# Surrogate-model predictions for real and hypothetical materials

Formula, Symmetry, Functional, Im ε_inter at ħω = 1.5 eV
Mn7P, Fm-3m, ML-r2SCAN meta-GGA, 23.7
Ca6NiPd2, "Pm, #6", ML-r2SCAN meta-GGA, 17.6
Zr5CuSb3, "P63/mcm, #193", ML-r2SCAN meta-GGA, 23.2
Li2Ca2AlSiPt4, Cm, ML-r2SCAN meta-GGA, 18.4
Ni3Au4Np2, "P-1, #2", ML-r2SCAN meta-GGA, 28.6
Mn3Ni3Sn2, "Pmmm, #47", ML-r2SCAN meta-GGA, 22.0
Br2TiGe, "Pmmn, #59", ML-r2SCAN meta-GGA, 6.8
PrScIr, "Pnma, #62", ML-r2SCAN meta-GGA, 21.7
Tc12CdSi3, "Pmmm, #47", ML-r2SCAN meta-GGA, 41.1
Na2In18AgAu9, "P422, #89", ML-r2SCAN meta-GGA, 30.4
Ca5Cr3Sb6, R-3, ML-r2SCAN meta-GGA, 8.7
AgNb3S6, "P63/mcm, #193", ML-r2SCAN meta-GGA, 1.16
La2NiGa3, "Pmm2, #25", ML-r2SCAN meta-GGA, 17.9
AgIn8Ba2, Immm, ML-r2SCAN meta-GGA, 31.7
Sr2CuAu6Al, C2/m, ML-r2SCAN meta-GGA, 19.3
La4Al3Ga9Ge12, "R-3, #148", ML-r2SCAN meta-GGA, 30.0